LaMg4Al15 in P63/mmc
functional: ML-DFT-r2SCAN
permittivity at 633 nm (ε1): -32.4

tetragonal Gd4Cu3O4S4 in No. 121
functional: ML-DFT-r2SCAN
permittivity at 633 nm (ε1): 6.1

Ca3Pt4Ga2 in C2/m
functional: ML-DFT-r2SCAN
permittivity at 633 nm (ε1): -3.8

tetragonal Ca2Cu3ZnSi4 in No. 115
functional: ML-DFT-r2SCAN
permittivity at 633 nm (ε1): -0.3